Estimates, from a fitted model

Columns: ML-estimated average volume per atom [Å³]; ML-estimated formation enthalpy [eV per atom]
SrGd2NiO5 13.42 -3.04
SrNd2Ti3O10 12.44 -3.53
C5H5O4NSe 10.61 -0.40
YSiPt 18.38 -1.22
Ba3As2H26S6C6N8 12.50 -0.35
Pr5AgPb3 29.9 -0.68
LiCoC5O2N8H3 (C2/c) 11.46 -0.22
HoFe3B2 11.51 -0.40